Machine-learning estimates, not calculations

rutile tin(IV) oxide, palladium diffusing interstitially, charge state +4 by ML-predicted HSE06 hybrid DFT => migration barrier 1.29 eV
zinc monoxide (ZnO), vacancy-assisted diffusion of substitutional tellurium on oxygen sites, charge state +2 by surrogate HSE06 hybrid DFT => migration barrier 2.15 eV
4H-carborundum, nitrogen diffusing interstitially, charge state +3 by estimated r2SCAN meta-GGA => migration barrier 1.67 eV
wurtzite beryllium monoxide, chromium diffusing interstitially, charge state +3 by estimated r2SCAN meta-GGA => migration barrier 2.21 eV
gallium mononitride (GaN), gold diffusing interstitially, charge state -1 by ML-HSE06 hybrid DFT => migration barrier 1.18 eV
La2O3 in P-3m1, Pd migration by the interstitial mechanism, hexagonal, charge +1 by ML-estimated HSE06 hybrid DFT => migration barrier 0.76 eV
CdTe in F-43m, F migration by the vacancy mechanism, zinc-blende, on Te's site, paired with a vacancy of Te, charge +1 by estimated HSE06 hybrid DFT => migration barrier 1.62 eV
orthorhombic yttrium(III) fluoride, zirconium diffusing interstitially, charge state +2 by ML-HSE06 hybrid DFT => migration barrier 1.74 eV